Estimated by a model fitted to DFT

formula & functional & remark & interfacial work of separation [J/m^2] \\
\hline
cubic SrHg(111) on top of fcc Al(110) & estimated r2SCAN+rVV10 & - & 1.41 \\
Im-3m Na(110) on Pnma Sr3GeO(100) & estimated r2SCAN+rVV10 & this method failed a lab check: work of separation & 0.43 \\
InSe(0001) (P6$_3$/mmc) on top of rhombohedral RbLuO$_2$(0001) & estimated r2SCAN+rVV10 & - & 0.29 \\
ferroelectric orthorhombic ZrO$_2$(100) on top of trigonal CdAs$_2$O$_6$(10$\bar{1}$0) & estimated r2SCAN+rVV10 & - & 2.61 \\
monoclinic Al$_2$O$_3$(100) on top of monoclinic CaGa$_4$O$_7$(100) & estimated r2SCAN+rVV10 & - & 1.6 \\
R-3m B(11-20) on P3121 Te(10-10) & estimated r2SCAN+rVV10 & - & 1.76 \\
interface between Co(0001) and NbSi$_2$(11$\bar{2}$1) & estimated r2SCAN+rVV10 & this method has passed no lab check, and failed one on pairs that react & 4.14 \\
R-3m Pt3Te4(0001) on Pmmn Cu3Al(001) & estimated r2SCAN+rVV10 & - & 1.15 \\
Pnma Cr3C(010) on P63/mmc Ti3SiC2(0001) & estimated r2SCAN+rVV10 & - & 5.93 \\
trigonal BiPO$_4$(10$\bar{1}$0) on top of cubic GaAs(110) & estimated r2SCAN+rVV10 & - & 0.36 \\
P-3m1 La2O3(0001) on P2/c GdTaO4(010) & estimated r2SCAN+rVV10 & - & 1.53 \\
hexagonal Ti(10$\bar{1}$1) on top of trigonal Ti$_6$O(0001) & estimated r2SCAN+rVV10 & - & 4.51 \\
P-62m SrP(10-10) on Pm-3m BaZrO3(110) & estimated r2SCAN+rVV10 & - & 1.14 \\
Pnma SrSnO3(010) on Fm-3m NaCl(100) & estimated r2SCAN+rVV10 & - & 1.09 \\
rock-salt MgO(100) on top of pyroxene-type BiGaO$_3$(001) & estimated r2SCAN+rVV10 & - & 0.55 \\
Pnma SrCaGe(001) on C2/c SnNb2O6(100) & estimated r2SCAN+rVV10 & - & 1.47 \\
P63/mmc RhTe(10-11) on F-43m GaAs(111)B & estimated r2SCAN+rVV10 & this method failed a lab check: work of separation & 1.4 \\
interface between Rh(111) and ZrSi$_2$(001) & estimated r2SCAN+rVV10 & this method has passed no lab check, and failed one on pairs that react & 4.49 \\
B2 TiRe(100) on top of cubic Sc$_2$O$_3$(100) & estimated r2SCAN+rVV10 & this method failed a lab check: work of separation & 1.71 \\
1T'-MoTe$_2$(001) on top of bcc Na(100) & estimated r2SCAN+rVV10 & - & 0.76 \\
hexagonal CuAlO$_2$(10$\bar{1}$0) on top of tetragonal BaMoO$_4$(001) & estimated r2SCAN+rVV10 & - & 0.65 \\
fcc Al(100) on top of tetragonal Dy$_2$O$_2$Te(103) & estimated r2SCAN+rVV10 & this method failed a lab check: work of separation & 1.07 \\
WC-type ZrTe(10$\bar{1}$0) on top of orthorhombic Bi$_2$TeO$_5$(100) & estimated r2SCAN+rVV10 & this method failed a lab check: work of separation & 0.3 \\
La(001) on B-ended MoB2(0001) (rhombohedral MoB2 structure) & estimated r2SCAN+rVV10 & this method has passed no lab check, and failed one on pairs that react & 3.8 \\
I4/mcm TiSb2(110) on Fm-3m Pd(110) & estimated r2SCAN+rVV10 & - & 3.55 \\
L12 NbIr$_3$(100) on top of tetragonal CuAlSe$_2$(101) & estimated r2SCAN+rVV10 & this method failed a lab check: work of separation & 2.37 \\
orthorhombic BaPd(010) on top of orthorhombic MoP$_2$(010) & estimated r2SCAN+rVV10 & - & 1.43 \\
hexagonal Ti$_2$InN(0001) on top of anti-ThCr2Si2-type La$_2$BiO$_2$(103) & estimated r2SCAN+rVV10 & - & 2.41 \\
FeB-type ZrGe(001) on top of tetragonal AlInP$_2$(112) [zincblende (110)] & estimated r2SCAN+rVV10 & this method failed a lab check: work of separation & 1.32 \\
β′-TaRu(111) on top of tetragonal MgSiAs$_2$(001) & estimated r2SCAN+rVV10 & this method failed a lab check: work of separation & 3.53 \\
rhombohedral HgIn(01$\bar{1}$2) on top of trigonal BeF$_2$(10$\bar{1}$0) & estimated r2SCAN+rVV10 & this method failed a lab check: work of separation & 0.45 \\
C15 YPt$_2$(110) on top of chalcopyrite AgInTe$_2$(110) & estimated r2SCAN+rVV10 & this method failed a lab check: work of separation & 1.96 \\